1. film of β-Co(100) on orthorhombic BiVO₄(010): ML-r2SCAN+rVV10 with HSE06 band edges (remark: this method failed a lab check) electron barrier 0.5 eV